Estimates for ideal, clean interfaces

[estimated r²SCAN+rVV10] InAs(110) covered by GeS(100): interfacial work of separation = 0.34 J/m2
[estimated r²SCAN+rVV10] P-3m1 Ni2In3(01-11) on P-3m1 Zr5Te6(11-20): interfacial work of separation = 1.56 J/m2
[estimated r²SCAN+rVV10] TlF3(101) covered by TeO2(110): interfacial work of separation = 1 J/m2
[estimated r²SCAN+rVV10] R-3m Bi3Se4(0001) on I4/mmm OsAl2(001) (remark: this method failed a lab check: work of separation): interfacial work of separation = 1.53 J/m2
[estimated r²SCAN+rVV10] GeSe(100) covered by CsAu(110): interfacial work of separation = 0.46 J/m2
[estimated r²SCAN+rVV10] BiOCl(001) covered by Co2Si(101) (remark: this method failed a lab check: work of separation): interfacial work of separation = 0.72 J/m2
[estimated r²SCAN+rVV10] interface between Co(0001) and GaN(10−10) (wurtzite structure) (remark: this method failed its lab check): interfacial work of separation = 2.42 J/m2
[estimated r²SCAN+rVV10] trigonal La2O3(01-11) covered by V2B3(010) (remark: this method failed a lab check: work of separation): interfacial work of separation = 1.5 J/m2
[estimated r²SCAN+rVV10] YZn(100) covered by Ni2Ge(001): interfacial work of separation = 3.55 J/m2
[estimated r²SCAN+rVV10] BP(110) covered by CoSi2(111) (remark: this method failed a lab check: work of separation): interfacial work of separation = 2.22 J/m2
[estimated r²SCAN+rVV10] TiO2(112) (I4_1/amd) covered by NiGe(001) (remark: this method failed a lab check: work of separation): interfacial work of separation = 0.72 J/m2
[estimated r²SCAN+rVV10] LaSeF(10-10) covered by Nb2Se9(001): interfacial work of separation = 0.36 J/m2
[estimated r²SCAN+rVV10] P21/m HfTe3(001) on P42/mnm RuIn3(101) (remark: this method failed a lab check: work of separation): interfacial work of separation = 1.08 J/m2
[estimated r²SCAN+rVV10] Zn2SnO4(100) [spinel (110)] covered by BiInO3(010): interfacial work of separation = 1.92 J/m2
[estimated r²SCAN+rVV10] Pd2B(101) covered by Mo2N(101): interfacial work of separation = 4.18 J/m2
[estimated r²SCAN+rVV10] CaO2(001) covered by NiB(010) (remark: this method failed a lab check: work of separation): interfacial work of separation = 0.77 J/m2
[estimated r²SCAN+rVV10] Pnma GeSe(100) on Pna21 BeSiN2(010): interfacial work of separation = 0.66 J/m2
[estimated r²SCAN+rVV10] WC(10-11) covered by ZrB2(10-11): interfacial work of separation = 3.86 J/m2
[estimated r²SCAN+rVV10] interface between Ba(110) and CaMoO4(001) (scheelite structure) (remark: this method failed a lab check: a work of adhesion's change between two substrates): interfacial work of separation = 0.99 J/m2
[estimated r²SCAN+rVV10] SrGa4(112) covered by YH2(111): interfacial work of separation = 1.33 J/m2
[estimated r²SCAN+rVV10] Al(100) covered by ZrC(100): interfacial work of separation = 2.27 J/m2
[estimated r²SCAN+rVV10] MnO2(101) covered by MgBr2(0001): interfacial work of separation = 0.25 J/m2
[estimated r²SCAN+rVV10] Fddd Sc2S3(001) on I4/mmm SrO2(001): interfacial work of separation = 0.69 J/m2
[estimated r²SCAN+rVV10] bcc W(111) covered by LiZn(111): interfacial work of separation = 3.67 J/m2
[estimated r²SCAN+rVV10] LuMg(111) covered by NbSe2(0001): interfacial work of separation = 2.38 J/m2
[estimated r²SCAN+rVV10] interface between Mg(0001) and V-ended V3Si(111) (A15 structure) (remark: this method has passed no lab check, and failed one on pairs that react): interfacial work of separation = 2.3 J/m2
[estimated r²SCAN+rVV10] Pm-3n V3Sb(110) on I4/mcm Pt3Ge(112): interfacial work of separation = 5.68 J/m2
[estimated r²SCAN+rVV10] Pt(001) on CaSnO3(001) (orthorhombic perovskite structure) (remark: this method failed a lab check: a work of adhesion's change between two substrates): interfacial work of separation = 2.01 J/m2
[estimated r²SCAN+rVV10] AlGaAs2(100) [zincblende (110)] covered by CdTe(110): interfacial work of separation = 0.55 J/m2
[estimated r²SCAN+rVV10] Cmcm ScGe(111) on Pm-3m MgPd(110): interfacial work of separation = 2.14 J/m2
[estimated r²SCAN+rVV10] NbRuSb(100) covered by ZnGa2O4(100): interfacial work of separation = 2.39 J/m2
[estimated r²SCAN+rVV10] BaAl2O4(0001) covered by TmTl(111) (remark: this method failed a lab check: work of separation): interfacial work of separation = 2.57 J/m2